These calculated values have been blurred a little, so none is exact.

Approximate PBE0 puts the E(2-/1-) - E_VBM for the Si-Hf pair (Si_N–Hf_Si) in β-trisilicon tetranitride (P6₃/m, #176) at about 5.54 eV.
For the Nb-In pair (Nb_Hf–In_Hf) in monoclinic hafnium dioxide (P2₁/c, #14), the E(1-/0) - E_VBM expected from approximate PBE0 is 4.36 eV.
The table lists the approximate HSE06 E(0/1+) - E_VBM for the Si-Mg pair (Si_Al–Mg_Al) in θ-aluminium oxide as 0.51 eV.
System: the vacancy-F pair (V_Ga–F_N) in wurtzite gallium(III) nitride (P6₃mc, #186); functional: approximate r2SCAN; E(1+/2+) - E_VBM: 0.08 eV.
In approximate HSE06, the E(0/2+) - E_VBM associated with the C-Be pair (Cᵢ–Be_C) in cubic diamond (carbon) (remark: Be_C–C_i(+2) has rearranged away from the named sites; Be_C–C_i(0) has rearranged away from the named sites) is 2.29 eV.
What does approximate HSE06 give for the E(0/1+) - E_VBM of the As-Al pair (As_C–Al_C) in cubic diamond (carbon)? 1.0 eV.
Approximate r2SCAN | the La-Ge pair (La_Zr–Ge_Zr) in monoclinic zirconium oxide | E(1-/0) - E_VBM | about 1.02 eV
With the approximate HSE06 functional, the E(1-/0) - E_VBM for Ga on Si's site next to interstitial Ni in diamond cubic Si (Fd-3m) works out to 0.72 eV.
Turning to Mo on W's site next to N on S's site in 2H-WS2 (P63/mmc), the approximate r2SCAN E(1-/0) - E_VBM amounts to about -0.19 eV.
The short answer is that the approximate HSE06 E(1+/2+) - E_VBM for the Y-Ti pair (Y_Al–Ti_Al) in α-aluminium oxide is -0.5 eV.
